# Output of a DFT surrogate for real and hypothetical materials

C₁₂H₂₁NO₄ (P1) | ML-r2SCAN meta-GGA | ε∞ 2.4
DyMoO₄Br (C2/m) | ML-r2SCAN meta-GGA | ε∞ 3.7
Ta3SbO10 (Cc) | ML-r2SCAN meta-GGA | high-frequency dielectric constant ε∞ (r2SCAN) 4.6
strontium magnesium oxide SrMg₄O₅ (Pmmn) | ML-r2SCAN meta-GGA | high-frequency dielectric constant ε∞ (r2SCAN) 3.2
MgBr₄N₂H₄Cl₂ (C2/m) | ML-HSE06 hybrid DFT | ε∞ 3.4
NaLaAsS₂O₈ (Cc) | ML-r2SCAN meta-GGA | high-frequency dielectric constant ε∞ (r2SCAN) 3.0
danburite (CaSi₂B₂O₈) | ML-HSE06 hybrid DFT | ε∞ 2.6
Ca2AlNbO6 (R-3) | ML-r2SCAN meta-GGA | ε∞ 4.2
copper magnesium aluminum sulfide CuMg₂AlS₄ (Pmn2₁) | ML-r2SCAN meta-GGA | high-frequency dielectric constant ε∞ (r2SCAN) 4.7
LiBTe₂ (Pna2₁) | ML-r2SCAN meta-GGA | ε∞ 7.0
rubidium tin fluoride RbSn₂F₅ (P4₂/nbc) | ML-r2SCAN meta-GGA | high-frequency dielectric constant ε∞ (r2SCAN) 2.9
SrInSi₂P₅ (I4̄2d) | ML-r2SCAN meta-GGA | high-frequency dielectric constant ε∞ (r2SCAN) 10
neodymium vanadium oxide NdVO₃ (P1̄) | ML-HSE06, on the structure from r2SCAN+U | ε∞ 4.9
magnesium bismuth titanium oxide MgBi₂Ti₃O₁₀ (P1̄) | ML-r2SCAN meta-GGA | ε∞ 5.6
actinium aluminum selenide Ac₃AlSe₆ (Cmc2₁) | ML-r2SCAN meta-GGA | high-frequency dielectric constant ε∞ (r2SCAN) 5.7
La3BiCu2O8 (Amm2) | ML-HSE06 hybrid DFT | ε∞ 5.1
scheelite-type CaZnF₄ | ML-HSE06, on the structure from r2SCAN+rVV10 | high-frequency dielectric constant (HSE06) 2.2
AgCd2GaS4 (I-42m) | ML-HSE06 hybrid DFT | ε∞ 5.4
C₆H₄Li₂N₂S₂ (Ama2) | ML-HSE06 hybrid DFT | ε∞ 3.1
titanium lead oxide TiPb₃O₈ (Ia3̄) | ML-HSE06 hybrid DFT | ε∞ 6.1
NaGaH₃BAs₂O₁₀ (C2/c) | ML-HSE06 hybrid DFT | ε∞ 2.7
LaTbCuTiO6 (P21) | ML-HSE06 hybrid DFT | ε∞ 4.8
KMg2ScS4 (P-3m1) | ML-HSE06 hybrid DFT | ε∞ 4.6
K₂SbP (P2₁2₁2₁) | ML-HSE06 hybrid DFT | ε∞ 6.0
Ga2TeSe4 (I4/m) | ML-r2SCAN and r2SCAN+rVV10 | ε∞ 9
PrN (P63mc) | ML-r2SCAN meta-GGA | ε∞ 7.0
MgAl₄As₄S (R3m) | ML-r2SCAN meta-GGA | high-frequency dielectric constant ε∞ (r2SCAN) 7.1
VSn7W3O21 (P-1) | ML-r2SCAN meta-GGA | high-frequency dielectric constant ε∞ (r2SCAN) 6.1
Ba₂SiSb₂As₂ (C2) | ML-r2SCANh | ε∞ 10
Ba₃Sr₃Ru₂Se₂O₁₂ (C2/c) | ML-r2SCAN+U and HSE06 | ε∞ 4.3
C₁₄H₉NOS (P2₁) | ML-HSE06 hybrid DFT | ε∞ 3.2
rubidium mercury bromide RbHgBr₃ (Pmn2₁) | ML-HSE06 hybrid DFT | ε∞ 3.6